Estimates only: a machine-learned model predicted what each named method would give, and no value below is a calculation or measurement. Some random noise has been added.

Evaluating the binding energy (energy released on pairing) for neutral defects for the (V_O–Cd_Ga) defect complex in beta-Ga2O3 with ML-estimated HSE06 gives about 2.3 eV.
Turning to B-type pentoxide-type niobium pentoxide (110) coated with iridium(111), with O at an areal density of 5.4 nm^-2 at the boundary (remark: this method failed a lab check: a work of adhesion's change between two substrates), the ML-estimated r2SCAN+rVV10 relaxed film-substrate work of separation amounts to 0.7 J/m^2.
Turning to the gold(001)/rhenium diboride-type rhenium diboride (101̄0) interface after the addition of Cl at 4.6 atoms per nm² (remark: this method has passed no lab check, and failed one on pairs that react), the ML-estimated r2SCAN+rVV10 film-substrate work of separation (including relaxation, with the impurity remaining on the surface where it is more stable) amounts to 1.2 J/m^2.
Density functional theory with ML-estimated HSE06 puts the association energy (neutral defects, energy released on pairing) for a pair made of a substitutional zinc impurity at the germanium site and a substitutional yttrium impurity at the germanium site in zincblende Si0.5Ge0.5 (No. 216, ordered alloy structure) at about 1.07 eV.
Modelling a P-on-O substitution complexed with interstitial Ru in rutile GeO2 (No. 136) with ML-estimated HSE06, one finds that the pairing energy (energy released on pairing) for neutral pair from neutral constituents is 3.3 eV.
In ML-estimated HSE06, the complex binding energy (neutral defects, isolated defects minus complex) associated with S on O's site next to Ti on La's site in rhombohedral LaAlO3 (R-3c) is 1.2 eV.
In the case of the Ge-on-Si substitution at the plane of contact between strontium monosilicide and silicon(110) (remark: an idealized interface), the best-site segregation energy (interface minus semiconductor interior) from ML-estimated r2SCAN is -0.2 eV.
ML-estimated HSE06 predicts the pair binding energy (positive if bound) for neutral pair from neutral constituents for the Zr_Ti–Se_O complex in anatase TiO₂ to be 0.40 eV.
Modelling substitutional Sn on the Ge site at the junction of titanium disilicide and germanium(001) (remark: an idealized interface) with ML-estimated r2SCAN, one finds that the interface segregation energy (lowest-energy interface site minus semiconductor bulk site) is -0.3 eV.
When vanadium at an interstitial site at the plane of contact between palladium silicide and germanium(111) (remark: an idealized interface) is treated with ML-estimated r2SCAN, the segregation energy is -2.8 eV.
System: Na at an interstitial site at the junction of Ta₃Sn (relaxed from COD 4123983) and silicon(111) (remark: an idealized interface); functional: ML-estimated r2SCAN; dopant segregation energy: -1.52 eV.
In this work, the binding energy E_b (neutral pair from neutral constituents, energy released on pairing) for Sb_N-C_N in β-silicon nitride at the ML-estimated HSE06 level is about 1.76 eV.
With ML-estimated r2SCAN, the segregation energy (negative when the best interface site is more stable than a site inside the semiconductor) for an extra H atom between lattice sites placed at the niobium-germanium-on-silicon(001) interface (remark: an idealized interface) is -1.7 eV.
We consider a substitutional Mo atom complexed with a substitutional Y atom in diamond cubic Si (Fd-3m), for which the ML-estimated HSE06 binding energy (positive if they attract) (between neutral defects) is 2.7 eV.
We consider CrB-type niobium monoboride (111) covered first with Si impurities at 3.6e14 cm⁻² and then with zinc(0001) (remark: this method has passed no lab check, and failed one on pairs that react), for which the ML-estimated r2SCAN+rVV10 interfacial work of separation is 1.7 J/m^2.
The table lists the ML-estimated HSE06 vacancy-dopant cluster binding energy (amount by which the neutral cluster lies below all its isolated neutral parts) for a cluster of two Zn and two In substituted next to a vacancy in Si as about 6.81 eV.
The ML-estimated r2SCAN interfacial dopant segregation energy for a substitutional As atom at the buried interface of Hf₅Ga₃-covered SiGe(001) (remark: an idealized interface) is -1.1 eV.
The ML-estimated r2SCAN value of the relaxed interfacial work of separation for cadmium(0001) in contact with silicon carbide (110) (zinc blende type) across an interface containing 5.0e14 atoms/cm² of Mn (remark: not checked against measurements) is 1.7 J/m^2.
